Within ML-r2SCAN, Nb4AgGa12 (Im-3m) is found to have an imaginary permittivity ε″ at 633 nm of 21.6.
Within ML-r2SCAN, Mo2NiIr (Pmmn) is found to have an imaginary permittivity ε″ at 633 nm of 35.3.
Ca2Pd3CuGa4 (P-4m2) was studied in ML-r2SCAN, where its imaginary permittivity ε″ at 633 nm equals 10.8.
Within ML-r2SCAN, CuAg2Sb6Pd9 (P2/m) is found to have an imaginary permittivity ε″ at 633 nm of 15.0.
Within ML-r2SCAN, Ca2Cd5B4 (Fmmm) is found to have an imaginary permittivity ε″ at 633 nm of 15.0.
Within ML-r2SCAN, Ba2Ga2Cu (Ibam) is found to have an imaginary permittivity ε″ at 633 nm of 16.5.
Within ML-r2SCAN, SrCr3AgAs2Pd10 (P4/nmm) is found to have an imaginary permittivity ε″ at 633 nm of 19.5.
Within ML-r2SCAN, Sc3Ni2Al7 (R-3m) is found to have an imaginary permittivity ε″ at 633 nm of 21.9.
Within ML-r2SCAN, Y2Pt2Mg (Immm) is found to have an imaginary permittivity ε″ at 633 nm of 13.0.
Within ML-r2SCAN+rVV10, Zr2NbTe4 (C2/m) is found to have an imaginary permittivity ε″ at 633 nm of 11.6.
Within ML-r2SCAN, La3Rh3O4 (I-43d) is found to have an imaginary permittivity ε″ at 633 nm of 6.8.
Within ML-r2SCAN+rVV10, GdAs3 (Pmm2) is found to have an imaginary permittivity ε″ at 633 nm of 17.1.